Compound, Space group, Method, Result
monoclinic SrCa2PN, P2_1/c, ML-DFT (r2SCAN), shear modulus 35 GPa
triclinic Cd3Ge3Pd2S9O40, P-1, ML-DFT (r2SCAN), electronic permittivity 3.1